Estimates for ideal, clean interfaces

| Crystal | Functional | Remark | Result |
|---|---|---|---|
| cubic TaN (100) on top of CsCl-type YbIn (100) | ML-r²SCAN+rVV10 | - | work of interfacial separation 1.65 J/m^2 |
| rhombohedral Ni3S2 (10-11) on top of fcc Pt (111) | ML-r²SCAN+rVV10 | - | work of interfacial separation 2.38 J/m^2 |
| Ca (001) deposited on MgTiO3 (10−14) | ML-r²SCAN+rVV10 | this method failed a lab check: a work of adhesion's change between two substrates | work of separation (WoS) 1.36 J/m^2 |
| orthorhombic ZrPtGe (001) on top of face-centered cubic Ni (100) | ML-r²SCAN+rVV10 | - | work of interfacial separation 4.05 J/m^2 |
| cubic SrHg (111) on top of hexagonal Tm (0001) | ML-r²SCAN+rVV10 | - | work of interfacial separation 1.9 J/m^2 |
| Fm-3m Rb2Se(111) on Pm-3m SrTiO3(110) | ML-r²SCAN+rVV10 | - | work of interfacial separation 0.29 J/m^2 |
| hexagonal Ru2B3 (10-12) on top of tetragonal FePd (001) | ML-r²SCAN+rVV10 | - | work of interfacial separation 5.03 J/m^2 |
| rhombohedral NaScO2 (0001) on top of cubic ScN (100) | ML-r²SCAN+rVV10 | - | work of interfacial separation 0.54 J/m^2 |
| P63/mmc Re(10-10) on Fd-3m LuRh2(111) | ML-r²SCAN+rVV10 | - | work of interfacial separation 4.56 J/m^2 |
| tetragonal Nb21S8 (100) on top of cubic ZrN (100) | ML-r²SCAN+rVV10 | - | work of interfacial separation 2.89 J/m^2 |
| rock-salt TbAs (100) on top of α-Pt2Si (101) | ML-r²SCAN+rVV10 | - | work of interfacial separation 1.76 J/m^2 |
| monoclinic Ir4Si5 (10-1) on top of trigonal CaZn2As2 (0001) | ML-r²SCAN+rVV10 | this method failed a lab check: work of separation | work of interfacial separation 1.55 J/m^2 |
| fcc Au (110) on top of tetragonal CuGaS2 (101) | ML-r²SCAN+rVV10 | this method failed a lab check: work of separation | work of interfacial separation 1.21 J/m^2 |
| fcc Pb (100) on top of cubic La (100) | ML-r²SCAN+rVV10 | - | work of interfacial separation 1.83 J/m^2 |
| P63/mmc Zr2InN(0001) on P42/mnm TiO2(110) | ML-r²SCAN+rVV10 | this method failed a lab check: work of separation | work of interfacial separation 3.75 J/m^2 |
| orthorhombic CaTiO3 (001) on top of α-SrTa2O6 (100) | ML-r²SCAN+rVV10 | - | work of interfacial separation 2.26 J/m^2 |
| hexagonal WSe2 (0001) on top of orthorhombic InS (010) | ML-r²SCAN+rVV10 | - | work of interfacial separation 0.25 J/m^2 |
| Fm-3m BaSe(100) on Pnma Sr2Sn(100) | ML-r²SCAN+rVV10 | - | work of interfacial separation 0.61 J/m^2 |
| cubic SrTl (111) on top of D03 Fe3Al (100) | ML-r²SCAN+rVV10 | - | work of interfacial separation 1.93 J/m^2 |
| cubic TiC (100) on top of tetragonal TaTe4 (100) | ML-r²SCAN+rVV10 | - | work of interfacial separation 0.54 J/m^2 |
| hexagonal Cd (0001) on top of orthorhombic V2C (010) | ML-r²SCAN+rVV10 | - | work of interfacial separation 2.17 J/m^2 |
| orthorhombic BaCu2Se2 (100) on top of orthorhombic InGaN2 (010) [wurtzite (10-10)] | ML-r²SCAN+rVV10 | - | work of interfacial separation 1.87 J/m^2 |
| fcc Rh (100) on top of trigonal HfS2 (0001) | ML-r²SCAN+rVV10 | this method failed a lab check: work of separation | work of interfacial separation 1.64 J/m^2 |
| cubic CoAl (110) on top of tetragonal Y2BiO2 (103) | ML-r²SCAN+rVV10 | - | work of interfacial separation 1.75 J/m^2 |